Properties predicted by machine learning for known or invented materials

Ca4LaSb3O13 (space group R3m, #160)
functional: ML-r²SCAN
ΔH_f: -2.59 eV atom⁻¹

FeGa gate on a-HfO2
functional: ML-r²SCAN
remark: a learned potential made the glass; this method failed a lab check
EWF: 3.95 eV

amorphous Si87Ca7Al6 oxide
functional: ML-r2SCAN+rVV10
remark: a learned potential made the glass
formation energy per atom (E_form): -3.01 eV atom⁻¹

Ti4TaN5 (space group I4/m)
functional: ML-r²SCAN
modulus of rigidity: 191 GPa

amorphous Ge32Ag28Sb11Te29
functional: ML-r2SCAN+rVV10
remark: a learned potential made the glass
formation energy per atom (E_form): 0.09 eV atom⁻¹

bcc Na(321) surface
functional: ML-r²SCAN
WF: 2.66 eV

SnGeSi2(100) surface (space group I-42d, #122)
functional: ML-r²SCAN
ionization potential: 4.89 eV

CoSi2/ZnO (10-10) interface
functional: ML-r²SCAN
interfacial energy γ: 0.44 J m-2

LuMgAlS4(410) surface (space group Pnma, #62)
functional: ML-r²SCAN
surface formation energy: 0.71 J m-2

Ru(0001) on TaN-ended Ta2N(−12−11) (ε-Fe2N structure)
functional: ML-r2SCAN+rVV10
remark: this method failed a lab check
interfacial cleavage energy: 4.96 J m-2

MgZn3Se4 (space group P-43m, #215), magnesium–zinc anti-site defect pair, charge: 0
functional: ML-r²SCAN
formation energy of a close antisite pair: -0.08 eV

β-W, isolated In solute atom
functional: ML-r²SCAN
solution energy E_sol (elemental solute reference): 1.91 eV